{"compound": "Ba₂CaBi₂", "space_group": "No. 164", "method": "ML-r2SCAN+rVV10", "vibrational free energy (298 K) [meV/atom]": -81}
{"compound": "titanium(IV) carbonate", "space_group": "No. 194", "method": "ML-r²SCAN", "vibrational free energy (298 K) [meV/atom]": 88}
{"compound": "NiCaFe₂As₂F₂", "space_group": "No. 99", "method": "ML-r²SCAN", "vibrational free energy (298 K) [meV/atom]": -5}
{"compound": "Li2O2", "space_group": "P-62m", "method": "ML-r²SCAN", "vibrational free energy (298 K) [meV/atom]": 57}
{"compound": "MnCrBr₅", "space_group": "No. 15", "method": "ML-r2SCAN+U", "vibrational free energy (298 K) [meV/atom]": -46}
{"compound": "Li₂BaCoV₂O₈", "space_group": "No. 147", "method": "ML-r2SCAN+U", "vibrational free energy (298 K) [meV/atom]": 43}
{"compound": "As₂Se₂S", "space_group": "No. 166", "method": "ML-r2SCAN+rVV10", "vibrational free energy (298 K) [meV/atom]": -40}
{"compound": "LiMnIn₂Te₄", "space_group": "No. 121", "method": "ML-r2SCAN+rVV10", "vibrational free energy (298 K) [meV/atom]": -60}
{"compound": "Na6BSbTe6", "space_group": "P213", "method": "ML-r2SCAN+rVV10", "vibrational free energy (298 K) [meV/atom]": -51}
{"compound": "Ba₂GdYF₁₀", "space_group": "No. 82", "method": "ML-r²SCAN", "vibrational free energy (298 K) [meV/atom]": 0}
{"compound": "FeVO4", "space_group": "P21/c", "method": "ML-r2SCAN+U", "vibrational free energy (298 K) [meV/atom]": 47}
{"compound": "Na₆PSe₅I", "space_group": "No. 9", "method": "ML-r²SCAN", "vibrational free energy (298 K) [meV/atom]": -41}
{"compound": "W₃MoO₂S₆", "space_group": "No. 156", "method": "ML-r2SCAN+rVV10", "vibrational free energy (298 K) [meV/atom]": 30}
{"compound": "MnSc₂PO₆", "space_group": "No. 1", "method": "ML-r2SCAN+U", "vibrational free energy (298 K) [meV/atom]": 56}
{"compound": "La3Y5O12", "space_group": "I-43m", "method": "ML-r²SCAN", "vibrational free energy (298 K) [meV/atom]": 23}
{"compound": "YCu₃S₃", "space_group": "No. 148", "method": "ML-r²SCAN", "vibrational free energy (298 K) [meV/atom]": -22}
{"compound": "CdSF", "space_group": "No. 92", "method": "ML-r2SCAN+U", "vibrational free energy (298 K) [meV/atom]": -15}
{"compound": "AgScSe₂", "space_group": "No. 19", "method": "ML-r²SCAN", "vibrational free energy (298 K) [meV/atom]": -47}
{"compound": "BaAgYTe₃", "space_group": "No. 63", "method": "ML-r2SCAN+rVV10", "vibrational free energy (298 K) [meV/atom]": -66}
{"compound": "Ba₂Pm₂O₅", "space_group": "No. 46", "method": "ML-r²SCAN", "vibrational free energy (298 K) [meV/atom]": -3}
{"compound": "Ba₂Sr₂P₂O", "space_group": "No. 139", "method": "ML-r2SCAN+rVV10", "vibrational free energy (298 K) [meV/atom]": -37}
{"compound": "AgBi₂MoO₆", "space_group": "No. 146", "method": "ML-r²SCAN", "vibrational free energy (298 K) [meV/atom]": 6}
{"compound": "In₅AgTe₄S₄", "space_group": "No. 2", "method": "ML-r2SCAN+rVV10", "vibrational free energy (298 K) [meV/atom]": -47}
{"compound": "Cs2Ca3Ge3O10", "space_group": "C2/c", "method": "ML-r²SCAN", "vibrational free energy (298 K) [meV/atom]": 24}